These calculated values have been blurred a little, so none is exact.

The entry for manganese interstitial migration in monoclinic ZrO2 (+2 charge state, unpaired electrons: 3) (remark: If the spin changes on the way, to 5 unpaired electrons, the barrier in r2SCAN could be as low as 2.84 eV; If the spin changes on the way, to 5 unpaired electrons, the barrier in HSE06 could be as low as 2.46 eV) records the approximate r2SCAN upper-bound estimate of the three-dimensional migration energy barrier as about 3.58 eV.
The table lists the approximate r2SCAN upper-bound migration barrier for 2D percolation within the (0 1 0) plane for In migration by the interstitial mechanism in HfZrO4 (Pc, ordered ferroelectric, charge +1) as about 1.28 eV.
Turning to silver interstitial migration in ordered crystalline InGaZnO4 (+2 charge state, unpaired electrons: 1) (remark: In r2SCAN a form with the displaced host atom further from the guest, or the host further rearranged, lies up to 0.2 eV below the lowest compact form), the approximate r2SCAN upper-bound migration barrier for 2D percolation within the (0 0 1) plane amounts to 0.80 eV.
The upper-bound estimate of the three-dimensional migration energy barrier for Mo migration by the interstitial mechanism in ZrSiO4 (I41/amd, zircon-type, charge +6), according to approximate r2SCAN, is 3.4 eV.
With the approximate r2SCAN functional, the upper-bound estimate of the three-dimensional migration energy barrier for vacancy-mediated niobium diffusion on the hafnium sublattice in monoclinic HfO2 (-3 charge state) works out to 4.32 eV.
For reference, the approximate r2SCAN upper-bound estimate of the three-dimensional migration energy barrier for sulfur interstitial migration in ordered ferroelectric Hf0.5Zr0.5O2 (+2 charge state) is 1.1 eV.
The approximate r2SCAN data give the upper-bound migration barrier for 2D percolation within the (0 1 0) plane for tantalum interstitial migration in ordered ferroelectric Hf0.5Zr0.5O2 (+2 charge state, unpaired electrons: 1) as 1.99 eV.
The approximate r2SCAN prediction for the upper-bound estimate of the three-dimensional migration energy barrier of vacancy-mediated titanium diffusion on the beryllium sublattice in wurtzite BeO (neutral) is 2.50 eV.
Going by approximate r2SCAN, the upper-bound estimate of the three-dimensional migration energy barrier for Zr migration by the interstitial mechanism in TiO2 (P42/mnm, rutile, charge +4) (remark: In r2SCAN a form with the displaced host atom further from the guest, or the host further rearranged, lies up to 0.5 eV below the lowest compact form) should be 0.83 eV.
When lithium interstitial migration in monoclinic ZrO2 (+1 charge state) is treated with approximate r2SCAN, the upper-bound estimate of the three-dimensional migration energy barrier is about 2.58 eV.
